Approximate values from a learned model for known or invented materials (not first-principles results)

| compound | space group | case | theory | κ_L (avg., isotopically pure, 300 K, r2SCAN-BTE) [W/m·K] |
|---|---|---|---|---|
| LaIn2Ga3O9 | P63cm | temperature: 300 | ML-r²SCAN | 8 |